* amorphous Ge22Te9In69: ML-r²SCAN+rVV10 (remark: a learned potential made the glass) material density 6.41 g/cm³
* amorphous 73ZrO2–27PbO (mol%): ML-r²SCAN+rVV10 (remark: a learned potential made the glass) material density 6.25 g/cm³
* amorphous Ge8Sn9Se83: ML-r²SCAN+rVV10 (remark: a learned potential made the glass) material density 4.41 g/cm³
* amorphous Ta85Mo15 oxide: ML-r²SCAN+rVV10 (remark: a learned potential made the glass) material density 7.01 g/cm³